ML estimates (not calculations).

Task: estimate the ML-r2SCAN with hybrid band edges result for silicon covered by Al0.7Hf0.3O1.65 (remark: a learned potential made the glass; this method failed a lab check).
Answer: ΔEc (Al0.7Hf0.3O1.65 minus Si) 1.6 eV

Q: What does ML-r2SCAN with hybrid band edges give for ML molybdenum ditelluride covered by Sr0.6Ta0.4O1.6 (remark: a learned potential made the glass; this method failed a lab check)?
A: The ΔEc (Sr0.6Ta0.4O1.6 minus MoTe2) is 2.8 eV.